Learned estimates of DFT results for real and hypothetical materials (not first-principles results)

Calculations on amorphous Ge54Bi26Se20 with ML-r2SCAN+rVV10 (remark: a learned potential made the glass) yield a volumetric mass density of 6.0 g/cc.

With ML-r2SCAN+rVV10, we obtain for amorphous Se73Ga27 (remark: a learned potential made the glass) a volumetric mass density of 4.5 g/cc.

With ML-r2SCAN+rVV10, we obtain for amorphous B2O3-P2O5 (25 mol% P2O5, balance B2O3) (remark: a learned potential made the glass) a volumetric mass density of 2.2 g/cc.

With ML-r2SCAN+rVV10, we obtain for amorphous Sr0.43Hf0.29Zr0.28O0.97N0.4 (remark: a learned potential made the glass) a volumetric mass density of 6.1 g/cc.

Calculations on amorphous B48Fe43Cr9 with ML-r2SCAN (remark: a learned potential made the glass) yield a volumetric mass density of 6.6 g/cc.

With ML-r2SCAN+rVV10, we obtain for amorphous Se60Sb22P18 (remark: a learned potential made the glass) a volumetric mass density of 4.6 g/cc.

With ML-r2SCAN+rVV10, we obtain for amorphous Al51Zr23Sc17La9 oxide (remark: a learned potential made the glass) a volumetric mass density of 4.3 g/cc.

With ML-r2SCAN+rVV10, we obtain for amorphous Al2O3-MgO (43.9 mol% Al2O3, balance MgO) (remark: a learned potential made the glass) a volumetric mass density of 3.0 g/cc.

Calculations on amorphous Al0.83La0.12Sc0.05O1.5 with ML-r2SCAN+rVV10 (remark: a learned potential made the glass) yield a volumetric mass density of 3.7 g/cc.

With ML-r2SCAN+rVV10, we obtain for amorphous Y2O3-doped HfO2 (8.7 mol% Y2O3) (remark: a learned potential made the glass) a volumetric mass density of 8.9 g/cc.

With ML-r2SCAN+rVV10, we obtain for amorphous Sb55Ga24Zn21 oxide (remark: a learned potential made the glass) a volumetric mass density of 5.9 g/cc.

Calculations on amorphous HfO2-MgO-TiO2 (25 mol% MgO and 15 mol% TiO2, balance HfO2) with ML-r2SCAN+rVV10 (remark: a learned potential made the glass) yield a volumetric mass density of 7.5 g/cc.

Calculations on amorphous As46Se37Si17 with ML-r2SCAN+rVV10 (remark: a learned potential made the glass) yield a volumetric mass density of 4.0 g/cc.

Calculations on amorphous MgO-SiO2 (42 mol% SiO2, balance MgO) with ML-r2SCAN+rVV10 (remark: a learned potential made the glass) yield a volumetric mass density of 2.8 g/cc.

With ML-r2SCAN+rVV10, we obtain for amorphous Al2O3-WO3 (38.9 mol% Al2O3, balance WO3) (remark: a learned potential made the glass) a volumetric mass density of 4.7 g/cc.

With ML-r2SCAN+rVV10, we obtain for amorphous ZnO-In2O3-Ga2O3-SnO2 (16.8 mol% In2O3, 16.8 mol% SnO2 and 12.3 mol% Ga2O3, balance ZnO) (remark: a learned potential made the glass) a volumetric mass density of 6.1 g/cc.

Calculations on amorphous In0.2S0.8 with ML-r2SCAN+rVV10 (remark: a learned potential made the glass) yield a volumetric mass density of 3.2 g/cc.

With ML-r2SCAN+rVV10, we obtain for amorphous B0.68Zr0.32O0.54N0.75 (remark: a learned potential made the glass) a volumetric mass density of 3.6 g/cc.

With ML-r2SCAN, we obtain for amorphous Co47Fe26B15P12 (remark: a learned potential made the glass) a volumetric mass density of 7.7 g/cc.

With ML-r2SCAN+rVV10, we obtain for amorphous Sb41Ge24Se35 (remark: a learned potential made the glass) a volumetric mass density of 5.4 g/cc.

Calculations on amorphous Sn74As23Al3 oxide with ML-r2SCAN+rVV10 (remark: a learned potential made the glass) yield a volumetric mass density of 6.0 g/cc.

Calculations on amorphous Si0.8Ta0.2O1.58N0.35 with ML-r2SCAN+rVV10 (remark: a learned potential made the glass) yield a volumetric mass density of 3.6 g/cc.

With ML-r2SCAN+rVV10, we obtain for amorphous Ge56Se44 (remark: a learned potential made the glass) a volumetric mass density of 4.8 g/cc.

Calculations on amorphous B42Li31Si27 oxide with ML-r2SCAN+rVV10 (remark: a learned potential made the glass) yield a volumetric mass density of 2.2 g/cc.

Calculations on amorphous Sc2O3-SiO2-P2O5 (41.2 mol% Sc2O3 and 11.5 mol% P2O5, balance SiO2) with ML-r2SCAN+rVV10 (remark: a learned potential made the glass) yield a volumetric mass density of 3.1 g/cc.

With ML-r2SCAN+rVV10, we obtain for amorphous HfO2-La2O3-Al2O3 (19 mol% La2O3 and 17 mol% Al2O3, balance HfO2) (remark: a learned potential made the glass) a volumetric mass density of 7.2 g/cc.

Calculations on amorphous HfO2/TiO2-doped Ta2O5 (14 mol% HfO2 and 10.5 mol% TiO2) with ML-r2SCAN+rVV10 (remark: a learned potential made the glass) yield a volumetric mass density of 7.5 g/cc.

Calculations on amorphous Co53Ga29B18 with ML-r2SCAN (remark: a learned potential made the glass) yield a volumetric mass density of 8.1 g/cc.

With ML-r2SCAN+rVV10, we obtain for amorphous Al45Fe34Si21 oxynitride with 9% N (remark: a learned potential made the glass) a volumetric mass density of 3.6 g/cc.

Calculations on amorphous TeO2-ZnO-SnO2 (21 mol% ZnO and 20 mol% SnO2, balance TeO2) with ML-r2SCAN+rVV10 (remark: a learned potential made the glass) yield a volumetric mass density of 5.7 g/cc.

Calculations on amorphous ZnO-GeO2-Nb2O5-In2O3 (26.7 mol% GeO2, 12.2 mol% Nb2O5 and 4.1 mol% In2O3, balance ZnO) with ML-r2SCAN+rVV10 (remark: a learned potential made the glass) yield a volumetric mass density of 5.2 g/cc.

Calculations on amorphous Nb0.89Zr0.11O1.2N0.83 with ML-r2SCAN+rVV10 (remark: a learned potential made the glass) yield a volumetric mass density of 5.1 g/cc.